* Ti4CuS2 (titanium copper sulfide) (space group Cmcm, orthorhombic): ML-r²SCAN tensile modulus 176 GPa